Estimates, from a fitted model

# ML-estimated elastic constant C11 [GPa]; ML-estimated Debye temperature [K]; ML-estimated atomic volume [Å³]
AgCdCl2I = 38.0 140 27.0
TmHfSi0.99Sn0.01 = 155 290 21.3
H2Zn = 38.5 330 11.14
Cd2Ge = 90 230 22.7
GeO4Ru = 405 600 10.03
ErCu3.32Ga8.68 = 151 330 15.97
Yb2Hf2O7 = 337 450 12.49
CdO2Sr = 184 380 14.75
F4NiPd = 135 340 12.34
Al5O3F9 = 237 730 9.90
Ce0.06Tm0.94 = 77 180 30.6
Ti0.92Co0.08C0.91 = 501 890 10.37
Cd2I7Rb3 = 21.8 110 42.6
Si0.9975B0.0025 = 157 630 20.0
EuTi0.51Ta0.49O3 = 295 440 12.66
Cr0.2Al0.8 = 211 540 15.18
Pd0.1Ni0.9 (Fm-3m, No. 225) = 251 430 11.33
Cu13K = 150 320 13.40
FeN4Pr3 = 223 370 15.23
Ti0.25N0.75 (Im-3m) = 268 590 10.46
Nb0.16Mn2.84 = 181 430 12.52
Cs0.95Rb0.05 = 3.42 41 109.5
AsF2.2H0.8 = 18.8 190 14.40
Mn0.99Fe0.01Si = 319 660 11.83
Hf0.22Zr0.78Rh2 (Fd-3m, No. 227) = 289 320 15.90
V0.8BBe3.2 (P4/nmm, No. 129) = 396 1000 8.34